A fitted model's guesses for real and hypothetical materials:

According to ML-r2SCAN meta-GGA, Ru16C15 (P4/mmm, No. 123) has a volume of 10.3 Å³ per atom.